This document contains no calculations or measurements, only machine-learned estimates of what each named method would give. Some random noise has been added.

Estimated binding energy (cost of moving the two defects far apart, all species neutral) for bixbyite In2O3 containing substitutional Sn on the In site and substitutional Re on the In site as nearest neighbours (ML-predicted HSE06): -0.8 eV.
ML-predicted HSE06 binding energy (separated minus paired, all defects neutral) for the 1NN complex of As on the O sublattice with one Cu atom in an interstitial position in rutile SnO2: about 1.4 eV.
When one H atom in place of a host As atom with the S_i defect as its nearest neighbour in BAs (F-43m) (remark: all defects neutral) is treated with ML-predicted HSE06, the defect-pair binding energy is about 5.39 eV.
The short answer is that the ML-predicted HSE06 pair binding energy (energy of the isolated neutral defects minus that of the neutral pair) for Pt substituting for La next to a single Nb atom replacing La in LaAlO3 is 1.0 eV.
The ML-predicted HSE06 value of the binding energy (neutral pair relative to its separate neutral parts, positive if bound) for a pair of adjacent defects in α-quartz SiO2 comprising S on the O sublattice and a vacancy left by a missing Si atom is 5.82 eV.
This section concerns a defect pair in AlAs with the Nb-on-Al substitution next to the Cl_i defect, whose pair dissociation energy (energy needed to split the neutral pair into isolated neutral defects) in ML-predicted HSE06 is 2.3 eV.
We consider the nearest-neighbour configuration of the Pd_i defect and interstitial Cr in C (Fd-3m) (remark: all defects neutral), for which the ML-predicted HSE06 binding energy is 3.18 eV.
Property: binding energy (energy released when two neutral defects form a neutral pair); system: a defect pair in monolayer WSe2 with the Cr_W substitutional defect next to Cr on the W sublattice; ML-predicted HSE06 value: 0.88 eV.
Q: What is the ML-predicted HSE06 pair dissociation energy (energy needed to split the neutral pair into isolated neutral defects) for the Ru-on-W substitution paired with an extra N atom between lattice sites at nearest-neighbour distance in bulk 2H-WS2? A: 0.74 eV.
The entry for the Ag-on-Sc substitution as a nearest neighbour of an extra vanadium atom between lattice sites in Sc2O3 (Ia-3) records the ML-predicted HSE06 defect binding energy (pair and separate parts all uncharged, positive means bound) as 6.3 eV.
The value we adopt for the ML-predicted HSE06 defect binding energy (pair and separate parts all uncharged, positive means bound) of a single Be atom replacing W and one Mo atom adsorbed on the sheet in adjacent positions in the monolayer WS2 lattice is 5.4 eV.
For the binding energy (separated minus paired, all defects neutral) for a pair of adjacent defects in C comprising Ba substituting for C and C at an interstitial site, the ML-predicted HSE06 value is 3.02 eV.
The ML-predicted HSE06 pair binding energy (energy of the isolated neutral defects minus that of the neutral pair) for the nearest-neighbour pair of a vacant P site and Bi on the In sublattice in InP (F-43m) is 1.9 eV.
As for Al occupying one B site and a single Li atom replacing B side by side in BAs (F-43m) (remark: all defects neutral), the defect-pair binding energy with ML-predicted HSE06 comes out at 0.5 eV.
With the ML-predicted HSE06 functional, the complex binding energy (sum of the two neutral formation energies minus that of the neutral pair) for the Cu_i defect and substitutional Ti on the Zn site side by side in wurtzite ZnO works out to 0.1 eV.
